Estimates, from a fitted model

For each compound: ML-estimated out-of-plane lattice constant [Å]; ML-estimated energy of formation [eV/atom]
mercuric hydride [P4/n, No. 85] | 4.040 0.25
CuBiH4ClO4 [P4/n, No. 85] | 5.43 -1.1
NbTi2 [P6/mmm] | 5.57 -0.03
Li0.76Na0.19Mn0.025TaO3 [R3c] | 16.28 -2.9
LaCdPd [P-62m, No. 189] | 3.619 -0.69
CaCrSeO6 [P-31c] | 6.72 -1.9
Gd3Nb3Zn2O14 [R-3m, No. 166] | 12.42 -3.1
Be2Ni3P [R-3m, No. 166] | 8.28 -0.52